Predictions of a model fitted to DFT for known or invented materials (not calculations):

| formula | theory | remark | VBO (first layer − the second layer) [eV] |
|---|---|---|---|
| Ga0.625In0.375N/In0.125Al0.625Ga0.25N on a (0001) GaN substrate | ML-HSE06 with spin–orbit coupling | this method failed a lab check | 0.67 |
| Al0.6875Ga0.3125N/In0.1875Al0.8125N on AlN(0001) | ML-HSE06 with spin–orbit coupling | this method failed a lab check | -0.33 |